# Estimates from a network trained on simulations for possibly hypothetical materials

ML-r2SCAN+rVV10 gives amorphous Si84La10Zr6 oxynitride with 43% N (remark: a learned potential made the glass) a ΔE_f of -2.2 eV/atom. ML-r²SCAN predicts that a-CoB (atomic ratio Co:B = 75:25) (remark: a learned potential made the glass) has a ΔE_f of 0.0 eV/atom. ML-r2SCAN+rVV10 predicts that non-crystalline SiSrON (29.1 at.% Si, 9.2 at.% Sr, 49.9 at.% O and 11.7 at.% N) (remark: a learned potential made the glass) has a ΔE_f of -2.7 eV/atom. ML-r2SCAN+rVV10 gives non-crystalline silicon zirconium boron aluminum oxide (Zr/(Si+Zr+B+Al) = 0.12, B/(Si+Zr+B+Al) = 0.06, Al/(Si+Zr+B+Al) = 0.04) (remark: a learned potential made the glass) a ΔE_f of -3.0 eV/atom. ML-r2SCAN+rVV10 gives non-crystalline boron zinc oxide (Zn/(B+Zn) = 0.22) (remark: a learned potential made the glass) a ΔE_f of -2.4 eV/atom. ML-r2SCAN+rVV10 gives amorphous Zn59Ga26Sn15 oxide (remark: a learned potential made the glass) a ΔE_f of -1.7 eV/atom. ML-r2SCAN+rVV10 predicts that amorphous Y79Pb21 oxide (remark: a learned potential made the glass) has a ΔE_f of -3.3 eV/atom. ML-r²SCAN predicts that a-Fe–Co–Nb–B (51 at.% Fe, 13 at.% Co, 7 at.% Nb and 29 at.% B) (remark: a learned potential made the glass) has a ΔE_f of 0.0 eV/atom. ML-r2SCAN+rVV10 gives amorphous Ge45Se41Te14 (remark: a learned potential made the glass) a ΔE_f of -0.1 eV/atom. ML-r2SCAN+rVV10 gives non-crystalline hafnium titanium lanthanum oxide (Ti/(Hf+Ti+La) = 0.1, La/(Hf+Ti+La) = 0.06) (remark: a learned potential made the glass) a ΔE_f of -3.7 eV/atom. ML-r²SCAN gives a-Co–Hf–Al–Ge (51 at.% Co, 27 at.% Hf, 15 at.% Al and 7 at.% Ge) (remark: a learned potential made the glass) a ΔE_f of -0.2 eV/atom. ML-r2SCAN+rVV10 gives amorphous Si63C17H11Ir9 at 2.528 g/cm³ (remark: a learned potential made the glass) a ΔE_f of 0.1 eV/atom.